{"compound": "(105) Rh2Sb2Pt surface", "space_group": "I4/mmm", "method": "ML-RPBE", "RPBE-calculated nitrogen adsorption energy ΔE_N* [eV]": 1.31}